## La6TlIn2Te9 (space group Cm)
ML-r²SCAN+rVV10 results
estimated band gap: 0.00 eV